{"formula": "HfSiO4", "sg": "No. 141", "case": "Ti substitutional on Hf (Ti(Hf))", "xc": "ML-PBE0", "remark": "further charges may be stable", "(+/0) thermodynamic transition level above the valence band edge [eV]": 0.5}
{"formula": "Na3Be2NbO6", "sg": "No. 12", "case": "N substitutional on O (N(O))", "xc": "ML-DD-RSH-CAM", "remark": "further charges may be stable", "(0/-) thermodynamic transition level above the valence band edge [eV]": 3.5}
{"formula": "a-Mo60Co6Si2B32 (at.%)", "xc": "ML-r2SCAN", "remark": "a learned potential made the glass; the modulus is about 15% above a fully relaxed glass's", "modulus of elasticity in tension [GPa]": 248}
{"formula": "Y2Pd3Ta", "sg": "No. 166", "xc": "ML-r2SCAN", "plasma frequency [eV]": 3.7}
{"formula": "CaSc2Si2", "sg": "No. 136", "case": "(100) slab", "xc": "ML-r2SCAN", "r²SCAN adsorption energy of OH [eV]": -2.6}
{"formula": "ZnSiAs2", "sg": "No. 122", "case": "Si on the Zn site (Si(Zn))", "xc": "ML-HSE06", "remark": "further charges may be stable", "(+/0) thermodynamic transition level above the valence band edge [eV]": 1.3}
{"formula": "Mg4O3Se", "sg": "No. 10", "case": "O self-interstitial (O(i)), growth conditions giving the lowest defect formation energy", "xc": "ML-r2SCAN+rVV10 with HSE06 band edges", "remark": "further charges may be stable", "ΔH_f (E_F = E_VBM + E_g/2) [eV]": 2.8}
{"formula": "titanium monotelluride contact to boron phosphide (110)", "xc": "ML-r2SCAN", "interface energy per unit area [J m-2]": 1.0}
{"formula": "niobium diselenide–1L-Bi2Te3 interface", "xc": "ML-r2SCAN+rVV10", "unrelaxed work of separation W_sep [J m-2]": 0.3}
{"formula": "amorphous Zr11Te80Se9", "xc": "ML-r2SCAN+rVV10", "remark": "a learned potential made the glass", "modulus of elasticity in tension [GPa]": 21}
{"formula": "BiNi2GaO6", "sg": "No. 146", "xc": "ML-r2SCAN+U", "effective mass of electrons [m_0]": 0.3}
{"formula": "Nb3Te contact to silicon (100)", "xc": "ML-r2SCAN with HSE06 band edges", "remark": "this method failed a lab check", "Φ_Bn [eV]": 0.4}